Source of all values: a machine-learned model estimating the named method's output, not calculations or measurements. Some random noise has been added.

Next is the CuAu(101)/C49-type TiSi2(010) boundary decorated with F impurities at 3.2e14 cm⁻² (remark: not checked against measurements), where ML-estimated r2SCAN meta-GGA puts the film-substrate work of separation (including relaxation, with the impurity remaining on the surface where it is more stable) at 0.9 J/m2.
In this work, the pairing energy (neutral defects, isolated defects minus complex) for the Pt-Ag pair (Pt_i–Ag_i) in zinc-blende boron nitride at the ML-estimated HSE06 hybrid DFT level is 2.9 eV.
Going by ML-estimated HSE06 hybrid DFT, the E_bind (positive = bound) for neutral pair from neutral constituents for a pair made of interstitial Hf and substitutional vanadium on the Ge site in zinc-blende SiGe (ordered alloy phase) should be 1.56 eV.
The table lists the ML-estimated HSE06 hybrid DFT binding energy (positive if they attract) (between neutral defects) for a pair made of interstitial F and interstitial Zr in diamond-cubic germanium (Fd-3m) as about 1.7 eV.
The short answer is that the ML-estimated r2SCAN meta-GGA film-substrate work of separation (including relaxation, with the impurity remaining on the surface where it is more stable) for a layer of Cu(111) on a substrate of LiTaO3(10-10) with 2.8 atoms/nm² of S sandwiched between them (remark: not checked against measurements) is 0.3 J/m2.
Question: For a substitutional Sb atom at the junction of Ni3Sn4 and Si(100) (remark: an idealized interface), what is the interfacial segregation energy (energy at the preferred interface site, taking the semiconductor interior as zero) in ML-estimated r2SCAN meta-GGA? Answer: -1.2 eV.
For a system consisting of Ge on the Si sublattice in the interfacial region of Ti3Cu4 (relaxed from COD 1525233)/Si(100) (remark: an idealized interface), the ML-estimated r2SCAN meta-GGA segregation energy (best interface site versus semiconductor bulk, negative values favour pile-up) is 0.0 eV.
Question: For a single Li interstitial at the buried interface of Os-covered Si(110) (remark: an idealized interface), what is the interface segregation energy in ML-estimated r2SCAN meta-GGA? Answer: about -1.0 eV.
The ML-estimated HSE06 hybrid DFT functional places the incremental binding energy (separate cluster and interstitial minus the combined complex, all neutral) for the complex formed when a single C interstitial joins a vacancy whose nearest neighbours include four Zn in diamond cubic Si (Fd-3m) at 3.83 eV.
Next is B on a host lattice site at the buried interface of Os-covered SiGe(100) (remark: an idealized interface), where ML-estimated r2SCAN meta-GGA puts the segregation energy (negative when the best interface site is more stable than a site inside the semiconductor) at -0.74 eV.
For the segregation energy for one Cl atom in an interstitial position at the buried interface of PdSi (MnP type)-covered Si(110) (remark: an idealized interface), the ML-estimated r2SCAN meta-GGA value is about -3.1 eV.
Here the complex binding energy (positive means attraction) for neutral pair from neutral constituents for a pair made of substitutional P on the Si site and a Li interstitial in zinc-blende Si0.5Ge0.5 (an ordered alloy) is given by ML-estimated HSE06 hybrid DFT as 0.5 eV.
Evaluating the pairing energy for neutral defects (positive = bound) for niobium at a substitutional site neighboring a vacancy (Nb_{Ge}–V_{Ge}) in α-Ge with ML-estimated HSE06 hybrid DFT gives 2.2 eV.
We report the ML-estimated r2SCAN meta-GGA interfacial work of separation for Cu3Au(111) on CaF2(111) with 6.7 atoms/nm² of Cl where the two meet (remark: not checked against measurements) as 0.08 J/m2.
